Machine-learning estimates, not calculations

At the ML-predicted HSE level, Al on Hf's site next to P on O's site in monoclinic HfO2 (P21/c) shows a binding energy (positive if they attract) (Fermi level at the conduction band's bottom) of 0.59 eV. At the surrogate HSE level, a pair made of substitutional Mo on the Ga site and substitutional Mo on the Ga site (MoGa–MoGa) in β-Ga2O3 (C2/m) shows a binding energy (positive if they attract) (Mo_Ga(0) + Mo_Ga(+1) → Mo_Ga–Mo_Ga(+1)) of 0.12 eV. At the surrogate HSE level, B on Al's site next to N on O's site in alpha-Al2O3 (R-3c) shows a binding energy (positive if they attract) (B_Al(0) + N_O(-1) → B_Al–N_O(-1)) of 0.63 eV. According to ML-predicted HSE, a pair made of substitutional K on the W site and substitutional Li on the W site (KW–LiW) in 2H-WSe2 has a binding energy (positive if they attract) (K_W(0) + Li_W(-1) → K_W–Li_W(-1)) of 2.66 eV. At the ML-HSE level, a pair made of substitutional Re on the Mo site and Co in an interstitial position (Re_{Mo}–Co_{i}) in 2H-MoS2 shows a binding energy (positive if they attract) (Re_Mo(+1) + Co_i(+1) → Re_Mo–Co_i(+2)) of -0.54 eV. At the ML-predicted HSE level, Ca on Ti's site next to F on O's site in anatase TiO2 (I41/amd) shows a binding energy (positive if they attract) (Fermi level at the conduction band's bottom) of 0.39 eV. According to ML-HSE, a pair made of substitutional Hf on the Ga site and substitutional O on the N site (HfGa–ON) in gallium nitride GaN has a binding energy (positive if they attract) (Hf_Ga(+1) + O_N(+1) → Hf_Ga–O_N(+2)) of -0.52 eV. According to ML-predicted HSE, Cd on Zn's site next to Zr on Zn's site in wurtzite ZnO (P63mc) has a binding energy (positive if they attract) (Cd_Zn(0) + Zr_Zn(+2) → Cd_Zn–Zr_Zn(+2)) of 0.12 eV. At the estimated HSE level, Mo on In's site next to interstitial H in bixbyite In2O3 (Ia-3) shows a binding energy (positive if they attract) (Mo_In(+1) + H_i(+1) + e⁻ → Mo_In–H_i(+1)) of -0.28 eV. According to surrogate HSE, a pair made of substitutional Lu on the Zn site and the Zn vacancy (LuZn–VZn) in indium gallium zinc oxide InGaZnO4 (P2/m) (chemically ordered alloy) has a binding energy (positive if they attract) (Lu_Zn(+1) + v_Zn(+1) → Lu_Zn–v_Zn(+2)) of -0.11 eV. According to surrogate HSE, a pair made of substitutional Cd on the Al site and substitutional Si on the As site (CdAl–SiAs) in aluminum arsenide AlAs has a binding energy (positive if they attract) (Cd_Al(-1) + Si_As(-1) + 2 h⁺ → Cd_Al–Si_As(0)) of 0.04 eV. At the estimated HSE level, a pair made of substitutional Te on the N site and H in an interstitial position (Te_{N}–H_{i}) in β-Si3N4 (P6_3/m) shows a binding energy (positive if they attract) (Te_N(+1) + H_i(+1) → Te_N–H_i(+2)) of -0.44 eV. According to ML-estimated HSE, a pair made of a substitutional In atom and a substitutional Te atom (InGe–TeGe) in Ge has a binding energy (positive if they attract) (between neutral defects) of 1.63 eV. According to ML-HSE, Nb on Ge's site next to interstitial Mn in α-quartz GeO2 (P3121) has a binding energy (positive if they attract) (Nb_Ge(+1) + Mn_i(+1) → Nb_Ge–Mn_i(+2)) of -0.43 eV. According to estimated HSE, a pair made of substitutional Ca on the Y site and substitutional Cu on the Y site (CaY–CuY) in cubic Y2O3 has a binding energy (positive if they attract) (Ca_Y(-1) + Cu_Y(-1) → Ca_Y–Cu_Y(-2)) of 0.04 eV. At the ML-HSE level, a pair made of substitutional B on the Ga site and substitutional C on the Ga site (BGa–CGa) in gallium arsenide GaAs shows a binding energy (positive if they attract) (B_Ga(0) + C_Ga(0) → B_Ga–C_Ga(0)) of 0 eV.